Machine-learning estimates (not calculations)

RhBi/AlGaN2(000-1) by ML-r2SCAN with HSE06 band edges (remark: this method failed a lab check) → φBn 2.9 eV
SrHfO3/PbZr0.75Sn0.25O3 on LaGaO3(001) by an ML model of a dielectric-dependent hybrid+SOC (remark: this method failed a lab check) → conduction-band offset (PbZr0.75Sn0.25O3 minus SrHfO3) -2.0 eV